| Crystal | Space group | Method | Direct absorption edge (α = 1 μm⁻¹) [eV] |
|---|---|---|---|
| Ti5Fe4TeN6O31 | P-1 | ML-r2SCAN+U shifted to the HSE06 gap | 3.29 |
| Cs5ICl4 | C2/m | ML-r2SCAN shifted to the HSE06 gap with spin–orbit coupling | 4.97 |
| Cu2FeSc2O6 | P2/m | ML-r2SCAN+U shifted to the HSE06 gap | 2.61 |
| C8H6CdF2O4 | Cmcm | ML-r2SCAN+rVV10 shifted to the HSE06 gap | 4.80 |
| Ti4N4IBr3 | P4mm | ML-r2SCAN shifted to the HSE06 gap | 1.34 |
| Na2LuMoF8 | Cmmm | ML-r2SCAN+U shifted to the HSE06 gap | 6.27 |
| Cs3BiCl6 | P21/c | ML-r2SCAN shifted to the HSE06 gap with spin–orbit coupling | 4.04 |
| SnGe4V2O12 | P1 | ML-r2SCAN+U shifted to the HSE06 gap | 2.08 |
| FrReF6 | R-3m | ML-r2SCAN shifted to the HSE06 gap | 2.11 |
| AgHgOI | P212121 | ML-r2SCAN+rVV10 shifted to the HSE06 gap | 2.26 |
| NpVBr6 | P-31m | ML-r2SCAN+U+rVV10 shifted to the HSE06 gap | 2.35 |
| K2C3O5N4 | P21/c | ML-r2SCAN shifted to the HSE06 gap | 2.79 |